# Learned estimates of DFT results for known or invented materials

| Formula | Space group | Case | Theory | Result |
|---|---|---|---|---|
| tetragonal CeGdCu2O2S2 | P4mm | - | ML-r²SCAN | hole mass 21.9 m_e |
| Sr2SbBr | R-3m | (0001) surface | ML-r²SCAN | ionization potential 4.05 eV |
| Tl5Zn2Ni3Gd5O15 | Cm | - | ML-r²SCAN | predicted band gap 1.10 eV |
| Y8MnFe4Sc2GaO24 | Cc | - | ML-HSE | electronic permittivity 4.30 |